formula & functional & remark & result \\
\hline
melt-quenched amorphous silicon strontium aluminum oxide (Sr/(Si+Sr+Al) = 0.37, Al/(Si+Sr+Al) = 0.19) & ML-hybrid DFT (HSE06) & a learned potential made the glass & predicted electronic band gap taking tail states into account 5.3 eV \\
melt-quenched amorphous SiTiON (31.4 at.% Si, 3.5 at.% Ti, 56 at.% O and 9.1 at.% N) & ML-hybrid DFT (HSE06) & a learned potential made the glass & predicted electronic band gap taking tail states into account 3.6 eV \\
melt-quenched amorphous Sc-Y-Al-O (cation ratio Sc:Y:Al = 45:32:23) & ML-DFT (r2SCAN) & a learned potential made the glass & predicted electronic band gap taking tail states into account 4.1 eV \\
melt-quenched amorphous SiTaYScON (14.5 at.% Si, 14.5 at.% Ta, 4.7 at.% Y, 2.5 at.% Sc, 38.2 at.% O and 25.5 at.% N) & ML-DFT (r2SCAN) & a learned potential made the glass & predicted electronic band gap taking tail states into account 2.7 eV \\
melt-quenched amorphous Ge-S-Se-Si (24 at.% S, 15 at.% Se and 12 at.% Si, balance Ge) & ML-hybrid DFT (HSE06) & a learned potential made the glass & predicted band gap E$_{g}$ excluding band-tail states 1.8 eV \\
amorphous Sb11Ge5Se50Te34 & ML-hybrid DFT (HSE06) & a learned potential made the glass & predicted band gap E$_{g}$ excluding band-tail states 1.5 eV \\
melt-quenched amorphous YSiON (22.3 at.% Y, 16.2 at.% Si, 52.9 at.% O and 8.6 at.% N) & ML-hybrid DFT (HSE06) & a learned potential made the glass & predicted electronic band gap taking tail states into account 4.7 eV \\
amorphous Ta71La22Si7 oxide & ML-DFT (r2SCAN) & a learned potential made the glass & predicted electronic band gap taking tail states into account 3.8 eV \\
melt-quenched amorphous SiMgScON (28.3 at.% Si, 8.2 at.% Mg, 2.7 at.% Sc, 44.3 at.% O and 16.4 at.% N) & ML-DFT (r2SCAN) & a learned potential made the glass & predicted electronic band gap taking tail states into account 3.3 eV \\
melt-quenched amorphous S-Ge-Si-Sb (32 at.% Ge, 16 at.% Si and 11 at.% Sb, balance S) & ML-hybrid DFT (HSE06) & a learned potential made the glass & predicted band gap E$_{g}$ excluding band-tail states 1.9 eV \\
amorphous Si63Ta31Y6 oxide & ML-DFT (r2SCAN) & a learned potential made the glass & predicted electronic band gap taking tail states into account 4.0 eV \\
amorphous Si78La10Ti7Mg5 oxide & ML-DFT (r2SCAN) & a learned potential made the glass & predicted electronic band gap taking tail states into account 3.5 eV \\
melt-quenched amorphous SiTaAlON (24.8 at.% Si, 6.4 at.% Ta, 2.7 at.% Al, 58.8 at.% O and 7.3 at.% N) & ML-DFT (r2SCAN) & a learned potential made the glass & predicted electronic band gap taking tail states into account 3.0 eV \\
amorphous Ge16Si65Te19 & ML-hybrid DFT (HSE06) & a learned potential made the glass & predicted band gap E$_{g}$ excluding band-tail states 1.7 eV \\
melt-quenched amorphous Te-Si-Ge (18 at.% Si and 16 at.% Ge, balance Te) & ML-r2SCAN+D3 & a learned potential made the glass & predicted band gap E$_{g}$ excluding band-tail states 1.1 eV \\
melt-quenched amorphous S-Te-Ge-Ga (26 at.% Te, 25 at.% Ge and 12 at.% Ga, balance S) & ML-r2SCAN+D3 & a learned potential made the glass & predicted band gap E$_{g}$ excluding band-tail states 1.4 eV \\
melt-quenched amorphous scandium silicon lanthanum oxide (Si/(Sc+Si+La) = 0.3, La/(Sc+Si+La) = 0.26) & ML-DFT (r2SCAN) & a learned potential made the glass & predicted electronic band gap taking tail states into account 4.3 eV \\
melt-quenched amorphous MgGeON (26.8 at.% Mg, 16.4 at.% Ge, 51.1 at.% O and 5.7 at.% N) & ML-hybrid DFT (HSE06) & a learned potential made the glass & predicted electronic band gap taking tail states into account 4.0 eV \\
melt-quenched amorphous Se-Sb (16 at.% Sb, balance Se) & ML-r2SCAN+D3 & a learned potential made the glass & predicted band gap E$_{g}$ excluding band-tail states 1.2 eV \\
melt-quenched amorphous silicon aluminum calcium oxide (Si$_{0.86}$Al$_{0.08}$Ca$_{0.06}$O$_{1.9}$) & ML-hybrid DFT (HSE06) & a learned potential made the glass & predicted electronic band gap taking tail states into account 5.9 eV \\
melt-quenched amorphous SiTaON (21.6 at.% Si, 13.8 at.% Ta, 38.8 at.% O and 25.9 at.% N) & ML-hybrid DFT (HSE06) & a learned potential made the glass & predicted electronic band gap taking tail states into account 3.2 eV \\
melt-quenched amorphous Te-Ge-Si-Se (14 at.% Ge, 14 at.% Si and 10 at.% Se, balance Te) & ML-hybrid DFT (HSE06) & a learned potential made the glass & predicted band gap E$_{g}$ excluding band-tail states 1.5 eV \\
melt-quenched amorphous SrSiON (28.3 at.% Sr, 15.9 at.% Si, 47.5 at.% O and 8.4 at.% N) & ML-hybrid DFT (HSE06) & a learned potential made the glass & predicted electronic band gap taking tail states into account 3.7 eV \\
melt-quenched amorphous SiAlLaTaON (13.1 at.% Si, 9.2 at.% Al, 8.1 at.% La, 8.1 at.% Ta, 40 at.% O and 21.5 at.% N) & ML-DFT (r2SCAN) & a learned potential made the glass & predicted electronic band gap taking tail states into account 2.9 eV \\